formula	system	theory	remark	result
B in the Ni matrix (T = 550 K)	-	ML-DFT-r2SCAN	-	free energy of grain boundary segregation -1.6 eV
γ-Sr₂GeSe₄	Sb_{Ge}	ML-r2SCAN+rVV10 with HSE06 band edges	further charges may be stable	charge-state transition level (0/−1) referenced to the VBM 2.0 eV